Please note that all values here are machine-learned estimates of the indicated method's results, not actual calculations or measurements. Some random noise has been added.

Here the neutral-pair binding energy (positive when the pair is more stable than its separate neutral parts) for one Ge atom in place of a host Ce atom in the first coordination shell of the O monovacancy in CeO2 is given by ML-HSE06 as 1.24 eV.
Here the pairwise binding energy for a pair of adjacent defects in rhombohedral LaAlO3 comprising a single C atom replacing Al and interstitial Au (remark: all defects neutral) is given by ML-HSE06 as about 5.61 eV.
Here the pair binding energy for the nearest-neighbour pair of F substituting for O and Fe occupying one Be site in wurtzite BeO (remark: all defects neutral) is given by ML-HSE06 as 1.5 eV.
In this work, the pair stabilization energy (energy saved by combining two neutral defects into a neutral complex) for silicon with substitutional Nb on the Si site sitting right next to an interstitial F atom at the ML-HSE06 level is about 1.79 eV.
When the nearest-neighbour configuration of vanadium on the In sublattice and the Mn_i defect in zinc-blende InP is treated with ML-HSE06, the pair binding energy (energy of the isolated neutral defects minus that of the neutral pair) is about 1.68 eV.
ML-r2SCAN+rVV10 puts the work of separation (relaxed separated slabs minus the joined interface, per unit area, with the impurity on its preferred side) for Cu(001) bonded to α-cristobalite-type SiO2(101) with a sheet density of 4.9e14 C atoms per cm² in between (remark: this method failed a lab check: a work of adhesion's change between two substrates) at 0.1 J/m2.
The table lists the ML-r2SCAN interfacial work of separation (both surfaces relaxed, impurity retained by the one that binds it more strongly) for the Au(001)/anti-CdI2-type Nb2C(01-12) interface with 12.2 atoms/nm² of S (remark: not checked against measurements) as 0.3 J/m2.
